| Formula | Space group | System | Theory | Remark | Result |
|---|---|---|---|---|---|
| monoclinic HfO₈P₂Ra | C2/m | - | ML-r2SCAN | - | estimated ∂Eg/∂(ln V) -1.5 eV |
| triclinic C₁₈H₁₈N₄AsO₆ | P1̄ | - | ML-r²SCAN+rVV10 shifted to the HSE06 gap | - | optical birefringence at 589 nm 0.5 |
| orthorhombic AuEu | Pnma | - | ML-r2SCAN | - | d ln M/d ln V 0.0 |
| hexagonal AgFe₈Y₃ | P6₃/mmc | - | ML-r2SCAN | - | electronic DOS g(EF) 0.7 per eV per atom |
| cubic As₁₂Mn₄Pd | Im3̄ | - | ML-r2SCAN | - | cohesion energy calculated with SO coupling 3.2 eV/atom |
| Fr2BF5 | P4/mmm | - | ML-r2SCAN | - | estimated Eg^SOC 6.2 eV |
| triclinic BCu₅Rh₃SiZr | P1 | - | ML-r2SCAN | - | Poisson's ratio (μ) 0.35 |
| Cd9Hg2Sb2Se2S12 | Pnma | at 300 K | ML-r2SCAN | - | median phonon mean free path for heat conduction 16 nm |
| orthorhombic FMoO₃Rb | Ama2 | - | ML-r2SCAN | - | hole effective mass along the c axis 5 mₑ |
| In₀.₂₅Al₀.₆₂₅Ga₀.₁₂₅As/GaSb grown on InAs(110) | - | - | ML-HSE06 with spin–orbit coupling | - | estimated energy gap of In₀.₂₅Al₀.₆₂₅Ga₀.₁₂₅As 0.8 eV |
| orthorhombic C₆H₅N₂Cl | Pmc2₁ | - | ML-r²SCAN+rVV10 shifted to the HSE06 gap | - | direct absorption coefficient at 589 nm 0 per μm |
| tetragonal AgCaRuZr | P4mm | - | ML-r2SCAN | - | average interband contribution to Im(ε) in the 800–2500 nm range 29 |
| tetragonal CaHf₂Ir₂ | I4/mmm | - | ML-r2SCAN | - | visible light transmittance of a 10 nm film 35 % |
| melt-quenched amorphous (ZrO₂)₀.₆₀₈(HfO₂)₀.₂₂₁(Al₂O₃)₀.₁₀₅(SiO₂)₀.₀₆₆ | - | - | ML-r²SCAN with HSE06's shift | a learned potential made the glass; this method failed a lab check | optical constant n at 633 nm 2.06 |
| Sr6Mg6AgAu6 | C2/m | - | ML-r2SCAN | - | elastic stiffness C13 31 GPa |